Neural-network predictions for materials that may not exist (not first-principles results)

Q: What does ML-r2SCAN meta-GGA give for Ru alloyed with Ti (T = 500 K)?
A: The Gibbs energy of GB segregation is -0.28 eV.

Q: What does ML-r2SCAN meta-GGA give for Ti alloyed with Ga (T = 450 K)?
A: The Gibbs energy of GB segregation is -0.24 eV.

Q: What does ML-r2SCAN meta-GGA give for Ca in Al at 400 K?
A: The Gibbs energy of GB segregation is -1.14 eV.

Task: estimate the ML-r2SCAN meta-GGA result for Ba in Co at 700 K.
Answer: Gibbs energy of GB segregation -2.20 eV

Q: What does ML-r2SCAN meta-GGA give for Al alloyed with Ta (T = 500 K)?
A: The Gibbs energy of GB segregation is -0.32 eV.

Q: What does ML-r2SCAN meta-GGA give for In in Ta at 700 K?
A: The Gibbs energy of GB segregation is -0.35 eV.

Q: What does ML-r2SCAN meta-GGA give for Pd alloyed with F (T = 550 K)?
A: The Gibbs energy of GB segregation is -0.72 eV.

Task: estimate the ML-r2SCAN meta-GGA result for silicon in hexagonal close-packed cobalt at 500 K.
Answer: Gibbs energy of GB segregation -0.27 eV

Task: estimate the ML-r2SCAN meta-GGA result for Ir alloyed with N (T = 600 K).
Answer: Gibbs energy of GB segregation -1.17 eV

Task: estimate the ML-r2SCAN meta-GGA result for Cl in Ti at 600 K.
Answer: Gibbs energy of GB segregation -0.38 eV

Task: estimate the ML-r2SCAN meta-GGA result for Pd alloyed with Y (T = 600 K).
Answer: Gibbs energy of GB segregation -0.44 eV

Task: estimate the ML-r2SCAN meta-GGA result for K in Rh at 600 K.
Answer: Gibbs energy of GB segregation -1.73 eV

Task: estimate the ML-r2SCAN meta-GGA result for Ag alloyed with F (T = 900 K).
Answer: Gibbs energy of GB segregation -0.58 eV

Q: What does ML-r2SCAN meta-GGA give for Al alloyed with Se (T = 600 K)?
A: The Gibbs energy of GB segregation is -0.90 eV.

Q: What does ML-r2SCAN meta-GGA give for Al alloyed with Se (T = 900 K)?
A: The Gibbs energy of GB segregation is -0.87 eV.

Q: What does ML-r2SCAN meta-GGA give for Co alloyed with Be (T = 750 K)?
A: The Gibbs energy of GB segregation is -0.31 eV.

Q: What does ML-r2SCAN meta-GGA give for Rh alloyed with Se (T = 550 K)?
A: The Gibbs energy of GB segregation is -1.12 eV.

Task: estimate the ML-r2SCAN meta-GGA result for Ni in Mo at 600 K.
Answer: Gibbs energy of GB segregation -1.22 eV

Q: What does ML-r2SCAN meta-GGA give for Cu alloyed with Ti (T = 700 K)?
A: The Gibbs energy of GB segregation is -0.43 eV.

Task: estimate the ML-r2SCAN meta-GGA result for Cu alloyed with Br (T = 700 K).
Answer: Gibbs energy of GB segregation -1.12 eV

Task: estimate the ML-r2SCAN meta-GGA result for Ir alloyed with Cd (T = 600 K).
Answer: Gibbs energy of GB segregation -0.81 eV

Q: What does ML-r2SCAN meta-GGA give for N in Pd at 700 K?
A: The Gibbs energy of GB segregation is -0.34 eV.

Task: estimate the ML-r2SCAN meta-GGA result for Cu alloyed with Te (T = 900 K).
Answer: Gibbs energy of GB segregation -0.91 eV

Q: What does ML-r2SCAN meta-GGA give for Cu alloyed with N (T = 800 K)?
A: The Gibbs energy of GB segregation is -0.57 eV.

Task: estimate the ML-r2SCAN meta-GGA result for Mo alloyed with Hg (T = 800 K).
Answer: Gibbs energy of GB segregation -1.25 eV

Task: estimate the ML-r2SCAN meta-GGA result for Pt alloyed with S (T = 400 K).
Answer: Gibbs energy of GB segregation -1.29 eV

Task: estimate the ML-r2SCAN meta-GGA result for Se in Ag at 500 K.
Answer: Gibbs energy of GB segregation -0.34 eV

Task: estimate the ML-r2SCAN meta-GGA result for Al alloyed with O (T = 550 K).
Answer: Gibbs energy of GB segregation -0.33 eV

Q: What does ML-r2SCAN meta-GGA give for Au alloyed with Ba (T = 600 K)?
A: The Gibbs energy of GB segregation is -1.63 eV.

Task: estimate the ML-r2SCAN meta-GGA result for Cu alloyed with Tc (T = 800 K).
Answer: Gibbs energy of GB segregation -0.29 eV

Q: What does ML-r2SCAN meta-GGA give for Pd alloyed with W (T = 700 K)?
A: The Gibbs energy of GB segregation is -0.15 eV.

Task: estimate the ML-r2SCAN meta-GGA result for Cu alloyed with Te (T = 400 K).
Answer: Gibbs energy of GB segregation -0.97 eV